Surrogate-model predictions

{"formula": "silicon", "case": "interstitial Co next to interstitial Mn", "xc": "ML-HSE06", "remark": "shallow levels aren't counted", "transition level above valence band (+1/0) [eV]": 0.81}
{"formula": "C", "sg": "Fd-3m", "case": "Co occupying one C site immediately neighbouring Sn at a site normally held by C", "xc": "estimated HSE06", "remark": "shallow levels aren't counted", "thermodynamic +2/+1 level above the valence band [eV]": 0.27}
{"formula": "baddeleyite-type HfO2", "case": "nearest-neighbor pair of a vacant hafnium site and aluminum substituting for hafnium", "xc": "estimated HSE06", "remark": "shallow levels aren't counted", "thermodynamic 0/-1 level above the valence band [eV]": 1.23}
{"formula": "CaF2", "sg": "Fm-3m", "case": "Ga on Ca's site next to interstitial Cr", "xc": "ML-HSE06", "remark": "shallow levels aren't counted", "+4/+3 ionization level above the VBM [eV]": 1.74}